{"compound": "Fe₂Ni₂₀Pd₅Sn₃", "space_group": "P6̄c2, hexagonal", "method": "ML-r2SCAN meta-GGA", "largest sphere-integrated spin magnetic moment [μB]": 3.17}
{"compound": "Ag₂F₃MoO₆Y", "space_group": "P2₁/c, monoclinic", "method": "ML-r2SCAN meta-GGA", "electron Fröhlich parameter αe": 5.2}
{"compound": "NaCl(110)/ZnIn₂Se₄(100) stack", "method": "ML-r²SCAN+rVV10", "interfacial dipole shift [eV]": -0.15}
{"compound": "Rb2SrCeS4", "space_group": "Imma", "method": "ML-r²SCAN+rVV10 shifted to the HSE06 gap", "n (E ∥ c, λ = 589 nm)": 2.34}
{"compound": "GaS₅SbSr₂", "space_group": "Cmc2₁, orthorhombic", "method": "ML-r²SCAN+rVV10", "bulk modulus [GPa]": 48}
{"compound": "Zn5Ni5Ge3Sb2Ru5", "space_group": "Imm2", "method": "ML-r2SCAN meta-GGA", "average elastic wave velocity vm [km s⁻¹]": 3.08}
{"compound": "Lu₄O₁₅Ra₃Se₂Sr₂", "space_group": "P1̄, triclinic", "method": "ML-r²SCAN+rVV10", "net spin moment [Bohr magnetons per atom]": 0.000}
{"compound": "Ca₆GeMn₅", "space_group": "Cmmm, orthorhombic", "method": "ML-r2SCAN meta-GGA", "max. plasma freq. [eV]": 2.25}
{"compound": "Sr8Ni5Sn25", "space_group": "Cmmm", "method": "ML-r2SCAN meta-GGA", "elastic stiffness constant C13 [GPa]": 36}
{"compound": "Al₄Pt₂Rh", "space_group": "P2, monoclinic", "method": "ML-r2SCAN meta-GGA", "absorptive part of the interband relative permittivity at 0.5 eV": 30.1}
{"compound": "Be₃Ir₂Po₄S₄Zn₂", "space_group": "I4̄2d, tetragonal", "method": "ML-r²SCAN+rVV10 shifted to the HSE06 gap", "optical absorption coefficient for vertical transitions at a wavelength of 589 nm [per μm]": 11.6}
{"compound": "BiLa₂O₆Rb₃", "space_group": "C2/m, monoclinic", "method": "ML-r2SCAN meta-GGA", "electronic band gap at the r2SCAN level without SOC [eV]": 3.47}
{"compound": "Al₂Li₂O₁₆TeW₃", "space_group": "P1, triclinic", "method": "ML-r2SCAN meta-GGA", "effective d33 along the optimum direction [pC/N]": 4.1}
{"compound": "Mo₂O₆W", "space_group": "P321, trigonal", "method": "ML-HSE06, on the structure from r²SCAN+U, of the electrons alone, at long wavelengths", "RI": 2.70}
{"compound": "ordered ZnTe₀.₄S₀.₆", "space_group": "Ibam, orthorhombic", "method": "ML-r2SCAN meta-GGA", "mean phonon frequency [cm-1]": 168}